At the ML-r2SCAN shifted to the HSE06 gap level, ZnGa2As2O7 (space group R32) shows a static electronic birefringence of 0.070.
According to ML-r2SCAN+rVV10, Cs4CuAgAs2 (space group P3121) has a hole DOS effective mass of 3.18 m_e.